Machine-learning estimates, not calculations

compound  case  functional  remark  donor level (0/1+) above E_v [eV]
elemental silicon (Si)  interstitial C atom complexed with an interstitial vanadium atom  estimated HSE06  shallow levels aren't counted  0.77